Estimates for ideal, clean interfaces

1. Cmcm HfSi2 (010) deposited on P63/mcm Hf5Ge3 (10-10): ML-predicted r2SCAN+rVV10 work of separation 4.26 J/m²
2. Pbam Ru5Si3 (010) deposited on Fm-3m LuS (100): ML-predicted r2SCAN+rVV10 work of separation 2.42 J/m²
3. C2/m In2Ge2O7 (010) deposited on P63/mmc Li3As (10-10): ML-predicted r2SCAN+rVV10 work of separation 1.71 J/m²
4. P21/m TaSe3 (10-1) deposited on P42/mnm Ti2N (110): ML-predicted r2SCAN+rVV10 work of separation 3.27 J/m²
5. R-3c InBO3 (10-11) deposited on F-43m BeS (110): ML-predicted r2SCAN+rVV10 work of separation 1.12 J/m²
6. Fm-3m ZrN (100) deposited on Cmcm ZrSi2 (001): ML-predicted r2SCAN+rVV10 work of separation 1.95 J/m²
7. Pm-3m CoAl (110) deposited on Pm-3m Fe4N (100): ML-predicted r2SCAN+rVV10 work of separation 4.77 J/m²
8. I4/mmm Hf3Te2(001) on Pnma IrGe(011): ML-predicted r2SCAN+rVV10 work of separation 0.64 J/m²
9. Im-3m Fe (110) deposited on P63/mmc PtSn (10-10): ML-predicted r2SCAN+rVV10 work of separation 2.67 J/m²
10. Cmcm ZrSi(001) on Pnma Ca2Si(001): ML-predicted r2SCAN+rVV10 (remark: this method failed a lab check: work of separation) work of separation 1.39 J/m²
11. P63/mmc BN(0001) on Pnnm OsP2(010): ML-predicted r2SCAN+rVV10 work of separation 0.34 J/m²
12. I4/mcm Mo2B (211) deposited on P63/mcm Hf5Si3 (10-10): ML-predicted r2SCAN+rVV10 work of separation 4.52 J/m²
13. P63/mmc Ti2GaC (0001) deposited on C2/m NbSb2 (001): ML-predicted r2SCAN+rVV10 work of separation 3.84 J/m²
14. Cmcm BaPd(010) on P6/mmm La10Si8O3(10-10): ML-predicted r2SCAN+rVV10 work of separation 1.05 J/m²
15. Pm-3m HoHg (111) deposited on R-3c Fe2O3 (0001): ML-predicted r2SCAN+rVV10 (remark: this method failed a lab check: work of separation) work of separation 3.84 J/m²
16. Pm-3m TbHg (100) deposited on P4/mmm FePt (101): ML-predicted r2SCAN+rVV10 work of separation 3.4 J/m²
17. Fddd TiSi2(010) on P212121 BaGeO3(001): ML-predicted r2SCAN+rVV10 (remark: this method failed a lab check: work of separation) work of separation 0.93 J/m²
18. NiAl (110) bonded to scheelite-type HfGeO4 (001): ML-predicted r2SCAN+rVV10 (remark: this method failed a lab check: a work of adhesion's change between two substrates) work of separation 1.24 J/m²
19. Pt (111) bonded to calcium hexaboride-type LaB6 (111): ML-predicted r2SCAN+rVV10 (remark: this method has passed no lab check, and failed one on pairs that react) work of separation 3.28 J/m²
20. P42/mnm TaO2 (100) deposited on Pnma TiSi (210): ML-predicted r2SCAN+rVV10 work of separation 1.44 J/m²
21. P6/mmm YGa2(0001) on I4/mcm Ta2Ni(110): ML-predicted r2SCAN+rVV10 work of separation 3.61 J/m²
22. P63/mmc Mg(10-11) on P21/c MoO2(100): ML-predicted r2SCAN+rVV10 work of separation 1.89 J/m²
23. Pm-3m Ti3AlC (100) deposited on Cmcm CaPtO3 (110): ML-predicted r2SCAN+rVV10 (remark: this method failed a lab check: work of separation) work of separation 5.42 J/m²
24. I4/mcm V5Si3 (110) deposited on I4/mmm VNi3 (101): ML-predicted r2SCAN+rVV10 work of separation 5.09 J/m²
25. Pm-3n Mo3Ga(111) on Im-3m Na(110): ML-predicted r2SCAN+rVV10 work of separation 1.54 J/m²
26. Fm-3m CdF2 (111) deposited on P3121 GaPO4 (0001): ML-predicted r2SCAN+rVV10 work of separation 0.91 J/m²
27. Pm-3n V3Sn(100) on F-43m BAs(100): ML-predicted r2SCAN+rVV10 (remark: this method failed a lab check: work of separation) work of separation 3.08 J/m²
28. Pm-3m NdHg(111) on Fm-3m ScSe(100): ML-predicted r2SCAN+rVV10 work of separation 1.16 J/m²
29. P63/mmc Dy (0001) deposited on R-3m KLaTe2 (0001): ML-predicted r2SCAN+rVV10 (remark: this method failed a lab check: work of separation) work of separation 0.62 J/m²
30. I4/mcm Cr5B3 (001) deposited on P42/n Zr3Si (100): ML-predicted r2SCAN+rVV10 work of separation 4.52 J/m²
31. R-3m BaNiF6 (10-10) deposited on R-3m AgScO2 (01-12): ML-predicted r2SCAN+rVV10 work of separation 0.67 J/m²
32. I4/mmm TiAl3 (001) deposited on R-3m As (0001): ML-predicted r2SCAN+rVV10 work of separation 1.9 J/m²